Estimated by a model fitted to DFT

With ML-predicted HSE06, we obtain for the nearest-neighbour configuration of Zn substituting for Si and a single Be atom replacing Si in 4H-SiC (P63mc) (remark: shallow levels aren't counted) a transition level below conduction band (-2/-3) of 1.56 eV.